Output of a DFT surrogate for known or invented materials (not first-principles results):

At the ML-DFT-HSE06 level, LiTm3Ag2W6O24 (space group P2/c) (remark: 4f levels left out) shows an estimated band gap of 3.75 eV.
At the ML-DFT-HSE06 level, Cd4BeTe5 (space group I-4) shows an estimated band gap of 1.96 eV.
According to ML-DFT-HSE06, KMg4PTe3 (space group P4/mmm) has an estimated band gap of 2.37 eV.
At the ML-DFT-HSE06 level, Fr2Mg21MoO15F33 (space group Cm) shows an estimated band gap of 2.90 eV.
According to ML-DFT-HSE06, ScTaTi2C4 (space group C2) has an estimated band gap of 0.00 eV.
According to ML-DFT-HSE06, Pd3CuSb2 (space group Cmc21) has an estimated band gap of 0.00 eV.
According to ML-DFT-HSE06, Li2MgZrO4 (space group Imm2) has an estimated band gap of 5.20 eV.
According to ML-PBE0, Y7BiV8O32 (space group I-4) has an estimated band gap of 4.72 eV.
At the ML-DFT-HSE06 level, PdRh2 (space group C2/c) shows an estimated band gap of 0.00 eV.
According to ML-DFT-HSE06, V4Si3Te2PbS4 (space group F-43m) has an estimated band gap of 0.60 eV.
According to ML-DFT-HSE06, NaScCO4 (space group Pmc21) has an estimated band gap of 5.92 eV.
According to ML-DFT-HSE06, LaYNiSiO6 (space group P21) has an estimated band gap of 5.15 eV.
At the ML-DFT-HSE06 level, TlPdBr3 (space group P-1) shows an estimated band gap of 1.99 eV.
At the ML-DFT-HSE06 level, Li3Sr2CaBi3 (space group P63/mcm) shows an estimated band gap of 0.95 eV.
At the ML-DFT-HSE06 level, LuNbO3 (space group Pmn21) shows an estimated band gap of 2.28 eV.
According to ML-DFT-HSE06, CaCu2GeS4 (space group P3121) has an estimated band gap of 2.48 eV.
At the ML-DFT-HSE06 level, Ba18Sr4Ti4Sb3O34 (space group Immm) shows an estimated band gap of 0.70 eV.
According to ML-G0W0 with spin-orbit coupling, Li4MgSc2GeTe2S6 (space group P2) has an estimated band gap of 2.13 eV.
According to ML-DFT-HSE06, MgAl4SiP6 (space group P21) has an estimated band gap of 2.47 eV.
At the ML-DFT-HSE06 level, CsAl(IO3)4 (space group P-1) shows an estimated band gap of 4.86 eV.
According to ML-DFT-HSE06, CsLiCdS2 (space group I-4m2) has an estimated band gap of 3.18 eV.
According to an ML model of an optimally tuned hybrid with spin-orbit coupling, Cs6Li3In3SnTe7S4 (space group Pmc21) has an estimated band gap of 2.64 eV.
At the ML-DFT-HSE06 level, Sr6Si3BSe11 (space group Cm) shows an estimated band gap of 2.33 eV.
At the ML-DFT-HSE06 level, KSrCa2Ag2C8 (space group R-3m) shows an estimated band gap of 0.00 eV.